Output of a DFT surrogate for known or invented materials (not first-principles results).

ML-DD-RSH-CAM gives the point defect N(Te) in ScInTe3 [P-31m] (remark: further charges may be stable) a donor level (+/0) above E_v of 0.01 eV. ML-DFT (r2SCAN) gives the (10-1) surface plane of Nb2AgBiO7 [Pm] an E_surf of 0.79 J m⁻². ML-DFT (r2SCAN) predicts that a neutral Mn vacancy in CuMnSeS [I212121] (Mn-rich) has an energy of formation of 3.44 eV. ML-DFT (r2SCAN) predicts that sulfoapatite Ba10P6O24S has an elastic shear modulus of 29.6 GPa.